IrCoSn6 (space group Pm-3, cubic); ML-r²SCAN; volume dependence of the magnetic moment, ∂ln m/∂ln V 5.01
TiCoTe4 (space group P3); ML-r2SCAN+rVV10; density of states at the Fermi level 0.399 per eV per atom
WRh6PtNb3 (space group P4/mmm, tetragonal); ML-r²SCAN; interband part of Im ε(ω) at a photon energy of 2 eV 41.8
Ga3Zn9Al4Mg4La12 (space group Pmn21, orthorhombic); ML-r²SCAN; 44 component of the elastic stiffness tensor in Voigt notation 31.0 GPa
Cu3Ga4ZnMn4 (space group Pm-3n, cubic); ML-r²SCAN; ε1 at 633 nm -1.5
Bi4Ni2CrAsS13 (space group P-1, triclinic); ML-r2SCAN+rVV10; vibrational free energy at 298 K -16 meV/atom
MnZrI6 (space group P-31c); ML-r2SCAN+U+rVV10; density of states effective mass of holes 5.0 mₑ
PdCuSb4 (space group Cmmm, orthorhombic); ML-r²SCAN; Pugh's ratio B/G 3.56
Be4Y (space group C2/m, monoclinic); ML-r²SCAN; density of states at the Fermi level 0.357 per eV per atom
SnAu2SrTeS3 (space group P1, triclinic), for T = 300 K; ML-r2SCAN+rVV10; median mean free path (MFP) of heat-conducting phonons 8.1 nm
Pd3Sr5 (space group P4/mmm, tetragonal); ML-r²SCAN; interband part of Im ε(ω) at a photon energy of 1.25 eV 25.5
ScRu5Sn4 (space group P4/mmm); ML-r²SCAN; reflectivity at the dip 42.7 %